Machine-learning estimates, not calculations

formula  system  theory  remark  result
diamond (C)  defect pair of Al on a lattice site and the vanadium interstitial  ML-estimated HSE06 hybrid DFT  shallow levels aren't counted  acceptor ionization energy (0/1-) 4.65 eV
α-Al2O3  Al substituting for O next to an extra, interstitial O atom  surrogate HSE06  shallow levels aren't counted  ε(+4/+3) referenced to the valence band edge 1.69 eV